Properties predicted by machine learning for possibly hypothetical materials (not first-principles results)

We ran ML-r2SCAN meta-GGA on the (010) surface of SrAu intermetallic (P2_1/m, no. 11) and found that its surface energy is 0.58 J/m2.